Values estimated by a neural network for materials that may not exist (not first-principles results):

crystal, functional, remark, material density [g/cm3]
81HfO₂–19TiO₂ glass (mol%), ML-r2SCAN+rVV10, a learned potential made the glass, 8.56